Estimated by a model fitted to DFT

With ML-predicted HSE06, we obtain for interstitial C atoms in charge state -1 in zinc-blende ZnSe a diffusion barrier of 1 eV.